| formula | functional | remark | work of separation W_sep [J m-2] |
|---|---|---|---|
| K (110)/NaF (110) (rock salt type) stack | ML-r²SCAN+rVV10 | this method failed a lab check | 0.32 |